Estimates, from a fitted model

# ML-estimated melting temperature [K]; ML-estimated bulk modulus [GPa]
Ta6Co7 (R-3m) = 1902 249
Ga4C5 = 1334 125
LiICl4 = 405 12.5
EuGdO3 (Pnma) = 2399 141
GaSBr7 = 371 9.2
As2BiRbS6 = 803 20.9
AgRbTe3Zr (Cmcm) = 1193 26.9
HN2RbSi = 1080 51
CsN = 646 13.6
Al3Sc8 (R-3c) = 1610 69
Mn2S4Ti = 1416 61
MnAlCrTe4 = 1122 34.8
BrO4Y (Pcca) = 1060 70
Te0.9Se0.1 = 667 20.3
CaW2 = 2134 146
Br24K9LaRb3Tb3 = 929 13.5
F5LiTi = 703 25.8
I6K2Os = 693 13.6
LaF (lanthanum monofluoride) = 1730 77
Cu2Sr = 958 48.9
Rb6SrO4 = 1020 30.9
AuI3 (gold(III) iodide) (P2_1/c) = 499 12.8
Fe3Sc3Zr = 1373 100
Ga4N = 749 77